Surrogate-model predictions

At the surrogate r2SCAN+rVV10 level, hexagonal La₁₀Si₈O₃(101̄0)/hexagonal Re(101̄0) shows a work of separation of 3.51 J/m².

At the surrogate r2SCAN+rVV10 level, fcc Pd(110)/L12 NbIr₃(110) shows a work of separation of 6.07 J/m².

At the surrogate r2SCAN+rVV10 level, orthorhombic IrGe(001)/cubic RuAl(110) shows a work of separation of 3.34 J/m².

According to surrogate r2SCAN+rVV10, Cu(111)/NbC(001) (remark: this method has passed no lab check, and failed one on pairs that react) has a work of separation of 2.39 J/m².

According to surrogate r2SCAN+rVV10, hcp Tl(101̄0)/monoclinic ZrTe₃(001) has a work of separation of 0.63 J/m².

According to surrogate r2SCAN+rVV10, MoSi2-type TaNi₂(110)/trigonal CaI₂(0001) (remark: this method failed a lab check: work of separation) has a work of separation of 0.45 J/m².

At the surrogate r2SCAN+rVV10 level, SnSe(100) (Pnma)/rhombohedral RbErS₂(0001) shows a work of separation of 0.24 J/m².

According to surrogate r2SCAN+rVV10, Pm-3m HoTl(100) on Pm-3m ScAl3(100) has a work of separation of 2.47 J/m².

At the surrogate r2SCAN+rVV10 level, Pm-3m RuAl(111) on P63/mmc MnAs(10-11) shows a work of separation of 3.52 J/m².

At the surrogate r2SCAN+rVV10 level, trigonal Ti₆O(101̄0)/L12 VRh₃(110) shows a work of separation of 6.06 J/m².

According to surrogate r2SCAN+rVV10, orthorhombic LaRh(010)/cubic CdTe(110) (remark: this method failed a lab check: work of separation) has a work of separation of 1.22 J/m².

At the surrogate r2SCAN+rVV10 level, monoclinic Pd₇Se₂(001)/rhombohedral CdCN₂(011̄2) (remark: this method failed a lab check: work of separation) shows a work of separation of 0.84 J/m².

According to surrogate r2SCAN+rVV10, Cr(110)/Si-terminated CoSi(111) (remark: this method has passed no lab check, and failed one on pairs that react) has a work of separation of 3.93 J/m².

According to surrogate r2SCAN+rVV10, trigonal PtSe₂(0001)/hexagonal TaS₂(0001) has a work of separation of 0.36 J/m².

At the surrogate r2SCAN+rVV10 level, orthorhombic ScGe(010)/rhombohedral YOF(0001) (remark: this method failed a lab check: work of separation) shows a work of separation of 0.64 J/m².

According to surrogate r2SCAN+rVV10, P63mc CuI(11-20) on P42/nmc HfO2(001) has a work of separation of 0.26 J/m².

At the surrogate r2SCAN+rVV10 level, cubic TiW(100) [bcc (100)]/rock-salt TbTe(100) shows a work of separation of 2.22 J/m².

At the surrogate r2SCAN+rVV10 level, monoclinic Pt₆Si₅(001)/α-Pt₂Si(101) shows a work of separation of 2.79 J/m².

At the surrogate r2SCAN+rVV10 level, P63/mmc V2GaC(0001) on P-3m1 BaMg2As2(0001) (remark: this method failed a lab check: work of separation) shows a work of separation of 2.16 J/m².

According to surrogate r2SCAN+rVV10, C2/m NbAs2(20-1) on P63/mmc Pt2Si3(0001) has a work of separation of 1.99 J/m².

At the surrogate r2SCAN+rVV10 level, hexagonal Hf(0001)/orthorhombic Ta₅B₆(010) shows a work of separation of 5.55 J/m².

At the surrogate r2SCAN+rVV10 level, Be(0001)/WSi₂(001) (remark: this method has passed no lab check, and failed one on pairs that react) shows a work of separation of 2.46 J/m².

According to surrogate r2SCAN+rVV10, WC-type MoP(101̄0)/cubic BaF₂(111) (remark: this method failed a lab check: work of separation) has a work of separation of 0.44 J/m².

According to surrogate r2SCAN+rVV10, FeB-type ZrGe(110)/L10 MnPt(110) has a work of separation of 2.88 J/m².